However they are worded, all statements below give machine-learned estimates of the named method's results, not calculations or measurements. Some random noise has been added.

Using estimated HSE06, we find that the cluster binding energy (isolated neutral vacancy and dopants minus the neutral cluster) for the Sb2SeV complex in germanium is 5.5 eV.
The binding energy (neutral pair relative to its separate neutral parts, positive if bound) for one Ba atom in place of a host Ge atom as a nearest neighbour of W occupying one Ge site in Ge (Fd-3m), according to estimated HSE06, is 1.5 eV.
This section concerns one H atom in an interstitial position bound to a vacancy decorated with two Mg on adjacent substitutional sites in Si, whose capture energy (drop in energy on adding one neutral interstitial to the neutral cluster) in estimated HSE06 is 1.7 eV.
We report the estimated HSE06 binding energy (neutral pair relative to its separate neutral parts, positive if bound) for a complex of the Hf_Ge substitutional defect and interstitial Al at nearest-neighbour separation in Ge as 2.9 eV.
The short answer is that the estimated HSE06 trapping energy (energy released when the neutral cluster binds one more neutral interstitial) for the complex formed when an interstitial Mo atom joins a dopant-vacancy complex of composition Bi4V in Ge (Fd-3m) is about 0.6 eV.
In the estimated HSE06 description of the defect in germanium made by adding the Pd interstitial to the vacancy-dopant cluster C3V, the incremental binding energy (separate cluster and interstitial minus the combined complex, all neutral) is 2.8 eV.
We consider a vacancy decorated with four Si on adjacent substitutional sites in germanium with interstitial Hf attached (remark: all defects neutral), for which the estimated HSE06 stepwise interstitial binding energy is 3.28 eV.
The estimated HSE06 association energy (energy released on pairing, with all species neutral) for substitutional Co on the Ge site in the first coordination shell of Co at a site normally held by Ge in SiGe is 0.58 eV.
For the Sn2Al2V cluster in Si (remark: all defects neutral), the total binding energy at the estimated HSE06 level of theory is 3.97 eV.
The estimated HSE06 result for the neutral-state binding energy of SiGe (F-43m) with a single Li interstitial sitting right next to P occupying one Si site is 0.45 eV.
Applied to the Cr-on-Ge substitution and the Hf interstitial on neighbouring sites in SiGe, ordered as zinc blende (the real alloy is random), estimated HSE06 gives the defect binding energy (pair and separate parts all uncharged, positive means bound) as 2.30 eV.
